| Crystal | Space group | Theory | Result |
|---|---|---|---|
| orthorhombic Pt3Ir3Sn2 | Pmmm, #47 | ML-DFT-r2SCAN | plasma frequency 3.51 eV |
| tetragonal Ga2Rh4MgSc | P4/mmm, #123 | ML-DFT-r2SCAN | plasma frequency 4.03 eV |
| Y5Bi4Te | I4/m | ML-r²SCAN+rVV10 | plasma frequency 3.20 eV |
| triclinic Pd6Fe4Ga3Mg2 | P1, #1 | ML-DFT-r2SCAN | plasma frequency 4.13 eV |
| SrY7Ga7B16O | Pmm2 | ML-DFT-r2SCAN | plasma frequency 3.59 eV |
| hexagonal FeHfP | P-62m, #189 | ML-DFT-r2SCAN | plasma frequency 1.96 eV |
| trigonal V20Zr3Si12N3 | P-31m, #162 | ML-r²SCAN, from the Fermi surface | mean plasma frequency 2.12 eV |
| Y6AgZn5 | Cmmm | ML-DFT-r2SCAN | plasma frequency 3.39 eV |